Crystal; Space group; System; Theory; Remark; Transition level above valence band (+1/0) [eV]
C14H12O3; No. 2; native carbon interstitial; ML-r2SCAN with HSE06 band edges; further charges may be stable; 1.2
MgAl2SiAs4; Pmc21; Si vacancy; ML-r2SCAN with HSE06 band edges; further charges may be stable; 0.6
P2O5; No. 62; chlorine replacing oxygen; ML-HSE06; further charges may be stable; 4.7
Bi2TeS2; No. 160; silver replacing tellurium; ML-HSE06; further charges may be stable; 0.7
Ge31As12; No. 155; native arsenic interstitial; ML-HSE06; further charges may be stable; 0.4
MgHgSe2; No. 115; fluorine replacing selenium; ML-HSE06; further charges may be stable; 1.4
La4C3; No. 220; zirconium replacing lanthanum; ML-r2SCAN with HSE06 band edges; further charges may be stable; 0.9
Au2O3; Fdd2; Br on O's site; ML-DD-RSH-CAM; further charges may be stable; 2.1
BaGe2As2; No. 105; oxygen replacing arsenic; ML-HSE06; further charges may be stable; 0.4
Mg3TeSe2; No. 9; bromine replacing selenium; ML-HSE06; further charges may be stable; 3.2
GeAsSe; No. 52; phosphorus replacing selenium; ML-HSE06; further charges may be stable; 0.7
Ca2(C2O4)Cl2·2H2O; C2/m; F on O's site; ML-DD-RSH-CAM; further charges may be stable; 4.6
Y4Hf3O12; No. 2; niobium replacing hafnium; ML-DD-RSH-CAM; further charges may be stable; 4.6
Ba4Hf3O10; No. 139; niobium replacing hafnium; ML-HSE06; further charges may be stable; 3.9
Ta2O5; No. 8; tungsten replacing tantalum; ML-r2SCAN with HSE06 band edges; further charges may be stable; 3.6
AgMg2InSe4; Cm; Tb on Ag's site; ML-HSE06; "further charges may be stable; 4f levels left out"; 1.1
Sr6ZrO8; No. 225; oxygen monovacancy; ML-DD-RSH-CAM; further charges may be stable; 5.4
SrCO3; Pmmn; B on O's site; ML-r2SCAN with HSE06 band edges; further charges may be stable; 2.8
Al4As3P; No. 215; lanthanum replacing aluminum; ML-HSE06; further charges may be stable; 0.1
Pa6UN12; No. 148; carbon replacing nitrogen; ML-r2SCAN with HSE06 band edges; further charges may be stable; 0.8
Be2GeO4; No. 74; sulfur replacing oxygen; ML-HSE06; further charges may be stable; 1.6
VSbO5; No. 62; niobium replacing antimony; ML-DD-RSH-CAM; further charges may be stable; 1.8
IrSbSe; No. 198; fluorine replacing selenium; ML-HSE06; further charges may be stable; 1.5
LaAsSe3; No. 14; bromine replacing selenium; ML-r2SCAN+rVV10 with HSE06 band edges; further charges may be stable; 1.2
Cd4Te3O; Pmn21; In on Cd's site; ML-r2SCAN+rVV10 with HSE06 band edges; further charges may be stable; 1.0
Ca2PdO4; Pbam; Cl on O's site; ML-HSE06; further charges may be stable; 1.4
InSiO3; No. 162; chlorine replacing oxygen; ML-DD-RSH-CAM; further charges may be stable; 4.7
Al2TiO5; No. 63; interstitial hydrogen; ML-r2SCAN with HSE06 band edges; further charges may be stable; 3.7
o-Zr3N4; -; titanium replacing zirconium; ML-r2SCAN with HSE06 band edges; further charges may be stable; 0.0
Ca3Sc4CdAg4F24; P-3; Sc on F's site; ML-HSE06; further charges may be stable; 3.2
NaBr·2H2O; P21/c; Mg on Na's site; ML-r2SCAN+rVV10 with HSE06 band edges; further charges may be stable; 5.6
Sr2P2S6; No. 14; selenium replacing sulfur; ML-r2SCAN with HSE06 band edges; further charges may be stable; 0.4